Machine-learning estimates, not calculations

We ran ML-predicted r²SCAN+rVV10 on Nb(110) [Im-3m] on top of AgBr(111) [Fm-3m] (remark: this method failed a lab check: work of separation) and found that its separation work is 2.1 J/m². When ScPd₃(111) [Pm-3m] on top of WN(0001) [P-6m2] is calculated with ML-predicted r²SCAN+rVV10, the separation work is 5 J/m².